Q: What does ML-HSE06 give for monoclinic CsNaAgF<sub>6</sub> [C2]?
A: The high-frequency dielectric constant ε<sub>∞</sub> is 2.35.

Q: What does ML-r2SCAN give for cubic CsLi<sub>2</sub>Sc<sub>3</sub>Cd<sub>3</sub>Te<sub>9</sub> [Pm-3m]?
A: The r2SCAN electronic dielectric constant is 8.4.

Q: What does ML-HSE06 give for cubic MgNbRuAl [F-43m]?
A: The high-frequency dielectric constant ε<sub>∞</sub> is 23.5.

Task: estimate the ML-r2SCAN result for monoclinic AlZnCd<sub>5</sub>Te<sub>4</sub>P<sub>5</sub> [Pc].
Answer: high-frequency dielectric constant ε<sub>∞</sub> 8.9

Task: estimate the ML-r2SCAN result for Y3BSbO8 [C2].
Answer: r2SCAN electronic dielectric constant 4.13

Task: estimate the ML-HSE06 result for LiGaTe2 [Pna21].
Answer: high-frequency dielectric constant ε<sub>∞</sub> 6.31

Q: What does ML-HSE06 give for orthorhombic LuBiTi<sub>2</sub>O<sub>7</sub> [Ima2]?
A: The high-frequency dielectric constant ε<sub>∞</sub> is 5.35.

Task: estimate the ML-r2SCAN+U and HSE06 result for monoclinic Ti<sub>4</sub>O<sub>6</sub>NF [Cm].
Answer: high-frequency dielectric constant ε<sub>∞</sub> 5.42

Task: estimate the ML-r2SCAN result for monoclinic Lu<sub>2</sub>Zr<sub>2</sub>Se<sub>7</sub> [C2/m].
Answer: high-frequency dielectric constant ε<sub>∞</sub> 7.51

Q: What does ML-r2SCAN give for monoclinic MgNb<sub>2</sub>IO<sub>8</sub> [C2]?
A: The high-frequency dielectric constant ε<sub>∞</sub> is 5.38.

Q: What does ML-HSE06 give for orthorhombic Ba<sub>4</sub>MgZr<sub>2</sub>N<sub>6</sub> [Fddd]?
A: The high-frequency dielectric constant ε<sub>∞</sub> is 5.89.

Task: estimate the ML-HSE06 result for monoclinic Ag<sub>2</sub>BaFeV<sub>2</sub>O<sub>8</sub> [C2/m].
Answer: high-frequency dielectric constant ε<sub>∞</sub> 4.39

Q: What does ML-r2SCAN give for monoclinic SiSn<sub>2</sub>W<sub>2</sub>O<sub>12</sub> [C2]?
A: The high-frequency dielectric constant ε<sub>∞</sub> is 4.20.

Q: What does ML-r2SCAN and r2SCAN+rVV10 give for monoclinic GdAsO<sub>3</sub> [P2<sub>1</sub>/c]?
A: The high-frequency dielectric constant ε<sub>∞</sub> is 4.26.

Task: estimate the ML-r2SCAN result for orthorhombic GeNCl [Pca2<sub>1</sub>].
Answer: r2SCAN electronic dielectric constant 3.50

Q: What does ML-r2SCAN+U and HSE06 give for trigonal ZnGa<sub>8</sub>V<sub>7</sub>O<sub>24</sub> [P-3m1]?
A: The high-frequency dielectric constant ε<sub>∞</sub> is 4.69.

Task: estimate the ML-r2SCAN result for CaGe4O9 [P321].
Answer: high-frequency dielectric constant ε<sub>∞</sub> 3.25

Task: estimate the ML-r2SCAN+U and HSE06 result for hexagonal Au<sub>3</sub>Cr<sub>7</sub>O<sub>12</sub> [P-62m].
Answer: high-frequency dielectric constant ε<sub>∞</sub> 6.33

Q: What does ML-HSE06 give for orthorhombic Mn<sub>2</sub>VSbO<sub>6</sub> [Pnma]?
A: The high-frequency dielectric constant ε<sub>∞</sub> is 4.66.

Task: estimate the ML-HSE06, on the structure from r2SCAN+U result for monoclinic La<sub>2</sub>NiHfSe<sub>6</sub> [P2<sub>1</sub>/c].
Answer: ε<sub>∞</sub> (HSE06) 9.2

Q: What does ML-r2SCAN give for cubic Ca<sub>6</sub>HfO<sub>8</sub> [Fm-3m]?
A: The r2SCAN electronic dielectric constant is 3.36.

Q: What does ML-r2SCAN give for tetragonal Mg<sub>3</sub>CdZn<sub>12</sub>Te<sub>16</sub> [I-4m2]?
A: The r2SCAN electronic dielectric constant is 7.12.

Q: What does ML-r2SCANh give for LuBeScHfO6 [P21]?
A: The high-frequency dielectric constant ε<sub>∞</sub> is 4.03.

Q: What does ML-r2SCAN and r2SCAN+rVV10 give for ScZn6InAs2S14 [Pmmn]?
A: The high-frequency dielectric constant ε<sub>∞</sub> is 6.16.